Surrogate-model predictions

When the H_i-O_i pair in GaSb-I is calculated with surrogate HSE06, the pair binding energy for a Fermi level at mid-gap is 0.38 eV.

When the W_In-W_In pair in bixbyite In2O3 in Ia-3 is calculated with estimated HSE06, the binding energy for W_In(+3) + W_In(+3) + 2 e⁻ → W_In–W_In(+4) is -0.97 eV.

When phosphorus replacing a zirconium atom next to a missing oxygen atom in monoclinic ZrO2 is calculated with surrogate HSE06, the binding energy (positive if they attract) (P_Zr(+1) + v_O(0) → P_Zr–v_O(+1)) is 1.21 eV.

When the nearest-neighbour pair of the O vacancy and Re at a site normally held by Zr in HfZrO4 in Pc (an ordered alloy) is calculated with surrogate HSE06, the pair binding energy for a Fermi level at the conduction band's bottom is 0.59 eV.

We ran surrogate HSE06 on P on Hf's site next to Zn on Hf's site in HfSiO4 in I41/amd and found that its reaction energy gain for P_Hf(+1) + Zn_Hf(-1) → P_Hf–Zn_Hf(0) is 0.77 eV.

We ran estimated HSE06 on the complex formed by a substitutional W atom and interstitial vanadium in diamond cubic Si and found that its binding energy (positive if they attract) (W_Si(0) + vanadium_i(0) → W_Si–vanadium_i(0)) is 1.15 eV.

When the Cd_Al-N_O pair in alpha-Al2O3 in R-3c is calculated with ML-HSE06, the E_B (neutral) is 1.25 eV.

When Mg on the C site paired with interstitial H in 4H-SiC in P63mc is calculated with ML-predicted HSE06, the neutral complex dissociation energy is 3.13 eV.

When N on C's site next to interstitial vanadium (V, which isn't a vacancy) in C in Fd-3m is calculated with ML-estimated HSE06 hybrid DFT, the pair binding energy (positive if bound) for N_C× + vanadium_i× -> (N_C-vanadium_i)× is 3.8 eV.

When Fe on Ga's site next to Ge on In's site in InGaZnO4 in P2/m (an ordered alloy) is calculated with ML-HSE06, the complex binding energy with E_F at the conduction band's bottom is 0.38 eV.

When the Ca_B-Sr_B complex in h-BN in P63/mmc is calculated with ML-predicted HSE06, the equilibrium binding energy at the valence band's top is 1.26 eV.

When tellurium in place of one oxygen atom beside niobium at a hafnium site in m-HfO2 is calculated with ML-predicted HSE06, the complex binding energy, Nb_Hf(+1) + Te_O(+6) → Nb_Hf–Te_O(+7) is -0.94 eV.